Predictions of a model fitted to DFT.

YMgPd₄Ga₂ [R-3m]
functional: ML-DFT-r2SCAN
reflectance at the dip: 34.1 %

RuNi6Ge [P4/mmm]
functional: ML-DFT-r2SCAN
σ_abs/V for a small spherical nanoparticle in water at λ = 400–700 nm: 12.7 μm²/μm³

Fm-3m Rb2O(110) on C2/c Nb2O5(100)
functional: ML-r2SCAN+rVV10
interfacial dipole: -3.36 eV

amorphous Al₃₁.₁Si₁₂.₁O₂₈.₄N₂₈.₄
functional: ML-r2SCAN with HSE06's shift
remark: a learned potential made the glass; this method failed a lab check
n(633 nm): 1.865

LiCdAgSiSe₄ [I-4]
functional: ML-DFT-r2SCAN
magnetic moment: 0.000 μB per atom

calcium metastannate (CaSnO₃) [Pm-3m]
functional: ML-r2SCAN+rVV10
average volume per atom: 12.7 A^3/atom

Na₃Sr(CS₃)(PS₄) [P2₁]
functional: ML-DFT-r2SCAN
C13: 17 GPa

ZnV₂Se₄ [C2/m]
functional: ML-DFT-r2SCAN
C11: 102 GPa

Hf₄Co₃Ni [I4/mmm]
functional: ML-DFT-r2SCAN
650 nm reflectance: 43.3 %

Ca₂Ho₆Mg₄Mn₃Ge₂₁S [P4/mmm]
functional: ML-DFT-r2SCAN
imaginary part of the dielectric function at 633 nm: 22.3

Zr2TeO4(AsO4)2 [Pbcn], (100) surface
functional: ML-DFT-r2SCAN
filled surface-state level above Ev: 0.75 eV

ScCoSn [P-62m]
functional: ML-DFT-r2SCAN
perceptual lightness L*: 77.1

Rb₂Al₂GeH₆O₉ [P3m1]
functional: ML-r2SCAN shifted to the HSE06 gap
long-wavelength index of refraction: 1.553

Cr3C3Se2S [C2/m]
functional: ML-DFT-r2SCAN
vibrational free energy F_vib at T = 100 K: 67.3 meV/atom

CaPd2Pt3 [P6/mmm]
functional: ML-DFT-r2SCAN
hyperbolic window width: 0.000 eV

La₃ScIr₂ [P4/mmm]
functional: ML-DFT-r2SCAN
maximum plasma frequency: 3.62 eV